Surrogate-model predictions

formula	functional	remark	work of separation [J/m²]
film of vanadium(110) on antifluorite-type sodium oxide (110)	estimated r²SCAN+rVV10	this method failed a lab check: a work of adhesion's change between two substrates	1.77
AlGaN2(010) [wurtzite (10-10)]/lithium cobalt oxide (10-14)	estimated r²SCAN+rVV10	-	1.27
SrGd2O4(001)/strontium molybdate (101)	estimated r²SCAN+rVV10	-	0.97
magnesium fluoride (101)/Cu3AsS4(010)	estimated r²SCAN+rVV10	-	0.26
vanadium(100)/scandium monogermanide (010)	estimated r²SCAN+rVV10	-	2.74
platinum(111)/Co2FeAl(111)	estimated r²SCAN+rVV10	-	4.38
copper germanium telluride (010)/zirconium nitride (100)	estimated r²SCAN+rVV10	-	1.03
TbMg(111)/Ba3P2O8(0001)	estimated r²SCAN+rVV10	this method failed a lab check: work of separation	1.17
Pm(0001)/palladium monosilicide (111)	estimated r²SCAN+rVV10	-	3.3
ThIr5(10-10)/tin(100)	estimated r²SCAN+rVV10	-	3.04
Pm-3m Ba3SnO(110) on Fm-3m Co(100)	estimated r²SCAN+rVV10	-	1.04
ScPd3(111)/yttrium phosphide (100)	estimated r²SCAN+rVV10	-	2.07